Surrogate-model predictions for materials that may not exist (not first-principles results).

We ran ML-r2SCAN+rVV10 on P31c Ge3N4(10-10) on Pnnm InS(010) (remark: this method failed a lab check) and found that its work of separation is 1.62 J/m².
When SiC2N4 (110) [Pn-3m] deposited on RbHoS2 (10-14) [R-3m], lattice match 2 is calculated with ML-r2SCAN+rVV10 (remark: this method failed a lab check), the work of separation is 0.33 J/m².
We ran ML-r2SCAN+rVV10 on Cr2AlC (0001) [P6_3/mmc] deposited on PdTe2 (0001) [P-3m1] (remark: this method failed a lab check) and found that its work of separation is 2.79 J/m².
When P63/mmc Co(0001) on Pm-3m Ti3AlC(100) is calculated with ML-r2SCAN+rVV10 (remark: this method failed a lab check), the work of separation is 3.89 J/m².
We ran ML-r2SCAN+rVV10 on Li2O (111) [Fm-3m] deposited on InVO4 (011) [Cmcm] (remark: this method failed a lab check) and found that its work of separation is 0.74 J/m².
When HoAs (100) [Fm-3m] deposited on InP (110) [F-43m] is calculated with ML-r2SCAN+rVV10 (remark: this method failed a lab check), the work of separation is 0.73 J/m².
We ran ML-r2SCAN+rVV10 on NiSb2 (101) [Pnnm] deposited on NbSi2 (0001) [P6_222] (remark: this method failed a lab check) and found that its work of separation is 2.08 J/m².
When P63/mmc Zr(0001) on Pnma NiSi(111) is calculated with ML-r2SCAN+rVV10 (remark: this method failed a lab check), the work of separation is 4.38 J/m².
When ZrSi (010) [Cmcm] deposited on SiSe2 (110) [Ibam] is calculated with ML-r2SCAN+rVV10 (remark: this method failed a lab check), the work of separation is 0.36 J/m².
We ran ML-r2SCAN+rVV10 on I4/mcm V5Si3(110) on Fm-3m Co(100) (remark: this method failed a lab check) and found that its work of separation is 4.78 J/m².
We ran ML-r2SCAN+rVV10 on Al (111) [Fm-3m] deposited on ZrH2 (101) [I4/mmm], lattice match 2 (remark: this method failed a lab check) and found that its work of separation is 1.95 J/m².
We ran ML-r2SCAN+rVV10 on TaP (101) [I4_1md] deposited on SrN2O6 (111) [Pa-3] (remark: this method failed a lab check) and found that its work of separation is 1.99 J/m².
When Nb5Si3 (101) [I4/mcm] deposited on YNbO4 (010) [C2/c] is calculated with ML-r2SCAN+rVV10 (remark: this method failed a lab check), the work of separation is 1.51 J/m².
We ran ML-r2SCAN+rVV10 on NdMg2 (100) [Fd-3m] deposited on GaS (0001) [P6_3/mmc] (remark: this method failed a lab check) and found that its work of separation is 1.15 J/m².
We ran ML-r2SCAN+rVV10 on AlGaAs2 (100) [P-4m2] [zincblende (110)] deposited on SrNb2O6 (010) [P2_1/c] (remark: this method failed a lab check) and found that its work of separation is 0.92 J/m².
When I-4 ZnAl2Te4(100) on I4/mmm Ba4As2O(001) is calculated with ML-r2SCAN+rVV10 (remark: this method failed a lab check), the work of separation is 0.39 J/m².
We ran ML-r2SCAN+rVV10 on Cmce Ga(001) on F-43m InAs(100) (remark: this method failed a lab check) and found that its work of separation is 1.33 J/m².
We ran ML-r2SCAN+rVV10 on Cmcm Ta3N5(110) on R-3m TlBiS2(01-12) (remark: this method failed a lab check) and found that its work of separation is 0.88 J/m².
We ran ML-r2SCAN+rVV10 on P42/mnm CrO2(100) on Amm2 NaNbO3(100) (remark: this method failed a lab check) and found that its work of separation is 0.99 J/m².
When Pnma LaBO3(011) on P63/m PrBr3(11-20) is calculated with ML-r2SCAN+rVV10 (remark: this method failed a lab check), the work of separation is 0.25 J/m².
When CuAl (001) [C2/m] deposited on Mo (110) [Im-3m] is calculated with ML-r2SCAN+rVV10 (remark: this method failed a lab check), the work of separation is 3.88 J/m².
When MoO3 (100) [Pnma] deposited on Cu3TaTe4 (110) [P-43m] is calculated with ML-r2SCAN+rVV10 (remark: this method failed a lab check), the work of separation is 0.42 J/m².
We ran ML-r2SCAN+rVV10 on Tm2O2S (01-11) [P-3m1] deposited on HfO2 (100) [P4_2/nmc], lattice match 4 (remark: this method failed a lab check) and found that its work of separation is 1.76 J/m².
When P-31m PbSb2O6(11-20) on Pm-3m PrCd(111) is calculated with ML-r2SCAN+rVV10 (remark: this method failed a lab check), the work of separation is 3.82 J/m².